Estimates for ideal, clean interfaces

## Pm-3m TbHg(110) on Pm-3n Nb3Pt(110)
surrogate r2SCAN+rVV10 results
work of separation: 3.3 J/m²